| Compound | Symmetry | Case | Method | Remark | Result |
|---|---|---|---|---|---|
| trigonal MgAl2C2 | No. 164 | Ga substituting for Mg (Ga_Mg) | ML-DD-RSH-CAM | further charges may be stable | transition level ε(1-/0) measured from the VBM 2.16 eV |
| tetragonal RaCaSi2P4 | No. 82 | - | ML-HSE06 hybrid DFT | - | high-frequency relative permittivity 8.3 |
| BaNb2O3(AsO4)2 | R-3c | (0001) surface | ML-r2SCAN meta-GGA | - | γ_surf 0.57 J/m^2 |
| orthorhombic TaSi | No. 63 | (001) slab | ML-r2SCAN meta-GGA | - | work function Φ 4.17 eV |
| orthorhombic Hf6AlAuN10 | No. 24 | N vacancy hopping, ion charge: -3, path: the easiest | ML-HSE06 on a learned potential's paths | - | migration energy ΔE_m 1.73 eV |
| ML gallium selenide in contact with tungsten(110) | - | - | ML-r2SCAN+rVV10 | - | unrelaxed work of adhesion 1.78 J/m^2 |
| Sr2O(TeO4) | C222 | - | ML-GW (G0W0@r2SCAN) | - | estimated electronic band gap 4.67 eV |
| melt-quenched amorphous ZrO2–Sc2O3 (87.6 mol% ZrO2, 12.4 mol% Sc2O3) | - | - | ML-r2SCAN+rVV10 | a learned potential made the glass | E-modulus 141 GPa |